Surrogate-model predictions

{"formula": "monoclinic HfO2", "sg": "P21/c", "case": "Ca on Hf's site next to interstitial Cr", "xc": "ML-DFT-HSE06", "association energy (Fermi level at the host's own trapped hole's level, positive means attraction) [eV]": 0.39}